These calculated values have been blurred a little, so none is exact.

We consider a defect pair of a substitutional Ga dopant and a Si interstitial in Si (remark: Ga_Si–Si_i(+1) has rearranged away from the named sites), for which the approximate hybrid DFT (HSE06) binding energy (positive if they attract) (between neutral defects) is about 2.11 eV.
As for Li on Zn's site next to Mg on Zn's site in wurtzite ZnO (P63mc) (remark: a level of Li_Zn(0) may be missing; Li_Zn probably holds its hole too weakly here), the binding energy (positive if they attract) (between neutral defects) with approximate hybrid DFT (HSE06) comes out at 0.08 eV.
The predicted binding energy (positive if they attract) (between neutral defects) for a defect pair of a substitutional In dopant and a substitutional Sn dopant in Si, using approximate hybrid DFT (HSE06), is -0.25 eV.
According to approximate hybrid DFT (HSE06), the binding energy (positive if they attract) (between neutral defects) for N on S's site next to Nb on Mo's site in 2H-MoS2 (P63/mmc) equals 0.66 eV.
Result for a defect pair of a substitutional B dopant and an interstitial H atom in Si, approximate hybrid DFT (HSE06) level, binding energy (positive if they attract) (between neutral defects): about 1.54 eV.
Applied to a defect pair of a substitutional As dopant and an interstitial C atom in Si, approximate hybrid DFT (HSE06) gives the binding energy (positive if they attract) (between neutral defects) as 0.6 eV.
What does approximate hybrid DFT (HSE06) give for the binding energy (positive if they attract) (between neutral defects) of C on N's site next to O on N's site in h-BN (P63/mmc)? 3.75 eV.
What does approximate hybrid DFT (HSE06) give for the binding energy (positive if they attract) (between neutral defects) of a defect pair of a F dopant on an O site and an O vacancy defect in α-quartz SiO$_{2}$ (remark: the host may rearrange around F_O(0))? about 0.66 eV.
With the approximate hybrid DFT (HSE06) functional, the binding energy (positive if they attract) (between neutral defects) for a defect pair of a Ga dopant on an In site and an In vacancy defect in cubic In$_{2}$O$_{3}$ works out to about 0.95 eV.
The approximate hybrid DFT (HSE06) number for the binding energy (positive if they attract) (between neutral defects) of interstitial F next to interstitial H in zinc-blende SiGe (F-43m, an ordered alloy) (remark: F_i can rearrange into a lower defect) is about 1.48 eV.
Approximate hybrid DFT (HSE06) predicts the binding energy (positive if they attract) (between neutral defects) for a defect pair of a F dopant on an O site and a N dopant on an O site in α-quartz SiO$_{2}$ (P3$_{2}$21) (remark: F_O–N_O(0) has rearranged away from the named sites; the host may rearrange around F_O(0)) to be 5.8 eV.
